# Learned estimates of DFT results for real and hypothetical materials

Q: What does ML-r²SCAN give for Sn2La13(023) (space group P-1, No. 2)?
A: The surface formation energy is 0.75 J/m2.

Q: What does ML-r²SCAN give for crystalline Hf3YN4 on amorphous HfSiO4 with 2 O/nm² between them (remark: a learned potential made the glass; this method failed a lab check)?
A: The effective work function of the metal on the dielectric is 3.88 eV.

Task: estimate the ML-r²SCAN result for AlCo2Sc6 (space group Immm, No. 71).
Answer: rigidity modulus 38.6 GPa

Task: estimate the ML-HSE06 with spin–orbit coupling result for Al0.5Ga0.5As0.125P0.875/In0.4375Ga0.5625P on GaAs(001) (remark: this method failed a lab check).
Answer: conduction-band offset (In0.4375Ga0.5625P minus Al0.5Ga0.5As0.125P0.875) 0.24 eV

Task: estimate the ML-r²SCAN result for Sb in Ag at 900 K.
Answer: Gibbs energy of GB segregation -0.15 eV

Q: What does ML-r²SCAN+rVV10 give for amorphous Zr51Ti45Ba4 oxide (remark: a learned potential made the glass)?
A: The Young's modulus E is 125 GPa.

Task: estimate the ML-HSE result for the (001) surface of AgCo2F12 (space group P-1) (from the bulk band edges).
Answer: ionisation energy 10.71 eV

Q: What does ML-r²SCAN+U on a learned potential's paths give for migration of the silver vacancy in Ag3V2TiN3O15 (space group P1, No. 1) (ion charge: 2, path: the easiest)?
A: The activation energy for migration is 0.64 eV.

Task: estimate the ML-r²SCAN result for S-Te-Sn-As glass (30 at.% Te, 18 at.% Sn and 7 at.% As, balance S) (remark: a learned potential made the glass).
Answer: low-frequency dielectric constant 18.7

Task: estimate the ML model of a dielectric-dependent hybrid with spin–orbit coupling result for the PbHfO3/KTaO3 heterojunction, coherently strained to (001)-oriented LaScO3 (remark: this method failed a lab check).
Answer: valence-band offset (PbHfO3 minus KTaO3) 0.81 eV

Task: estimate the ML-r²SCAN with HSE06 band edges result for the point defect Cl_O in strontium molybdate (space group P2_1/c, No. 14) (under the most favorable growth conditions for the defect) (remark: further charges may be stable).
Answer: defect formation energy at mid-gap 0.86 eV

Task: estimate the ML-r²SCAN result for Rb2BiTeO8As (space group Cmc2_1, No. 36) (remark: without LO-TO splitting).
Answer: maximum zone-center phonon frequency (no LO-TO splitting) 892 cm⁻¹

Q: What does ML-r²SCAN+rVV10 give for ThRuSe4 in bilayer form (remark: this method failed a lab check)?
A: The interfacial work of separation is 0.351 J/m2.

Task: estimate the ML-r²SCAN+rVV10 result for SiAlBON glass (30.4 at.% Si, 4.3 at.% Al, 4.3 at.% B, 35.4 at.% O and 25.6 at.% N) (remark: a learned potential made the glass).
Answer: density 2.62 g/cm3

Q: What does ML-r²SCAN give for the neutral point defect V_O in Ag3SiO4 (space group P-43n, No. 218) (under oxygen-rich conditions)?
A: The E_f is 1.91 eV.

Q: What does ML-r²SCAN and PBEsol+U give for Ba3V2O3S4 (space group P63)?
A: The static dielectric constant is 13.6.